Estimates, from a fitted model

Each compound, then its ML-estimated mean atomic volume [Å³]
BeCd2Hg2S5 is 22.3
CsPt is 34.8
RbLiWH2S5 is 22.5
Ca6Na2Cr2As8O (P-1) is 22.5
GaC is 12.38
Li3O3N is 9.99
Li8Al2O7 is 9.44
NaO0.1C5.9H12N2 is 9.12
AgO6Sr3Ta is 14.91
CrAsH2O5 is 10.08
RhSi4Se4N2Cl2F4 is 21.3
SiP2H16C6Cl2 (C2/c) is 11.57
Fe3Os is 12.31
Na0.48Li0.52V2O5 is 12.29
Rb3B2As3H2O13 (P21/c) is 14.11
Ce2Te3S12 is 25.4